Within ML-r2SCAN+rVV10, W2MoSe3S3 (No. 164) (300 K) is found to have a median free path (heat carriers) of 212 nm.